Machine-learning estimates, not calculations

| formula | functional | remark | work of separation [J/m2] |
|---|---|---|---|
| L12 CuAu₃(100)/rhombohedral LaCuO₂(011̄2) interface | surrogate r2SCAN+rVV10 | this method failed a lab check: work of separation | 1.22 |
| orthorhombic Nb₂B₃(010)/monoclinic arsenic telluride (001) interface | surrogate r2SCAN+rVV10 | this method failed a lab check: work of separation | 2.91 |